Estimates, from a fitted model

compound | ML-estimated volume per atom [Å³]
NaAlW2O8 (sodium aluminum tungstate) | 11.99
CeY5BrO11 | 14.23
Rb3TiPW3O15 | 15.07
Na2CoGeS4 | 22.1
NaV3Bi3O12 | 14.10
Sc7AgPb3S14 | 21.7
Li2Cu0.9Au0.1P | 13.81
YbMg2O5 | 11.07
Ni0.88Cr0.12WO4 | 10.75
GePt2 | 16.12
K3Ca2BiO6 | 15.61
Ba6Al3Cu2I25 | 42.1
Dy2GeCl2O3 | 17.44
Nd6TiSb2 | 29.5
LiNbAlHO4 | 9.02
Gd2Ag2Ge5Br12 | 28.5